ZnV₂F₈ (C2/m)
functional: ML-r²SCAN+U
m_e*: 17.1 m0

Zr₈TiZnO₁₈ (Cmc2₁)
functional: ML-r²SCAN
m_e*: 4.4 m0